the Cu host with As solute at T = 800 K was studied in ML-DFT-r2SCAN, where its Gibbs free energy of grain boundary segregation equals -0.6 eV. Within ML-DFT-r2SCAN, the Pt host with V solute at T = 900 K is found to have a Gibbs free energy of grain boundary segregation of 0.0 eV. the Ni host with Hg solute at T = 650 K was studied in ML-DFT-r2SCAN, where its Gibbs free energy of grain boundary segregation equals -0.8 eV. Within ML-DFT-r2SCAN, Mo in Ni at 500 K is found to have a Gibbs free energy of grain boundary segregation of -0.3 eV. Within ML-DFT-r2SCAN, the Cu host with Ga solute at T = 650 K is found to have a Gibbs free energy of grain boundary segregation of -0.2 eV. Within ML-DFT-r2SCAN, the Cu host with Y solute at T = 850 K is found to have a Gibbs free energy of grain boundary segregation of -1.4 eV. the Co host with Ge solute at T = 600 K was studied in ML-DFT-r2SCAN, where its Gibbs free energy of grain boundary segregation equals -0.3 eV. the Ag host with Cl solute at T = 850 K was studied in ML-DFT-r2SCAN, where its Gibbs free energy of grain boundary segregation equals -0.5 eV. Sn in Ru at 550 K was studied in ML-DFT-r2SCAN, where its Gibbs free energy of grain boundary segregation equals -0.7 eV. the Ni host with Sc solute at T = 600 K was studied in ML-DFT-r2SCAN, where its Gibbs free energy of grain boundary segregation equals -0.9 eV. Within ML-DFT-r2SCAN, Ge in Cu at 550 K is found to have a Gibbs free energy of grain boundary segregation of -0.4 eV. Within ML-DFT-r2SCAN, the Ru host with K solute at T = 750 K is found to have a Gibbs free energy of grain boundary segregation of -1.7 eV. Br in an hcp Co matrix (T = 600 K) was studied in ML-DFT-r2SCAN, where its Gibbs free energy of grain boundary segregation equals -1.1 eV. Within ML-DFT-r2SCAN, the Ag host with Sr solute at T = 700 K is found to have a Gibbs free energy of grain boundary segregation of -0.9 eV. the Ni host with Zr solute at T = 850 K was studied in ML-DFT-r2SCAN, where its Gibbs free energy of grain boundary segregation equals -1.1 eV. Within ML-DFT-r2SCAN, the Cu host with P solute at T = 550 K is found to have a Gibbs free energy of grain boundary segregation of -0.9 eV. Within ML-DFT-r2SCAN, the Ni host with Ge solute at T = 500 K is found to have a Gibbs free energy of grain boundary segregation of -0.4 eV. Within ML-DFT-r2SCAN, the Ti host with N solute at T = 750 K is found to have a Gibbs free energy of grain boundary segregation of 0.0 eV. the Rh host with As solute at T = 500 K was studied in ML-DFT-r2SCAN, where its Gibbs free energy of grain boundary segregation equals -0.9 eV. Se in Ru at 800 K was studied in ML-DFT-r2SCAN, where its Gibbs free energy of grain boundary segregation equals -1.2 eV. Within ML-DFT-r2SCAN, the Ti host with O solute at T = 600 K is found to have a Gibbs free energy of grain boundary segregation of -0.1 eV. Within ML-DFT-r2SCAN, the Ni host with Re solute at T = 500 K is found to have a Gibbs free energy of grain boundary segregation of -0.2 eV. the Rh host with V solute at T = 650 K was studied in ML-DFT-r2SCAN, where its Gibbs free energy of grain boundary segregation equals -0.1 eV. Ru in an hcp Co matrix (T = 750 K) was studied in ML-DFT-r2SCAN, where its Gibbs free energy of grain boundary segregation equals -0.2 eV. Within ML-DFT-r2SCAN, the Ru host with C solute at T = 900 K is found to have a Gibbs free energy of grain boundary segregation of -1.0 eV. the Ni host with C solute at T = 500 K was studied in ML-DFT-r2SCAN, where its Gibbs free energy of grain boundary segregation equals -0.8 eV. Within ML-DFT-r2SCAN, Zr in Ti at 500 K is found to have a Gibbs free energy of grain boundary segregation of -0.2 eV. the W host with K solute at T = 800 K was studied in ML-DFT-r2SCAN, where its Gibbs free energy of grain boundary segregation equals -2.7 eV. Se in an hcp Co matrix (T = 900 K) was studied in ML-DFT-r2SCAN, where its Gibbs free energy of grain boundary segregation equals -0.7 eV. Within ML-DFT-r2SCAN, the Al host with As solute at T = 850 K is found to have a Gibbs free energy of grain boundary segregation of -0.5 eV. the Ru host with Au solute at T = 800 K was studied in ML-DFT-r2SCAN, where its Gibbs free energy of grain boundary segregation equals -0.7 eV. Ru in Ti at 550 K was studied in ML-DFT-r2SCAN, where its Gibbs free energy of grain boundary segregation equals -0.5 eV.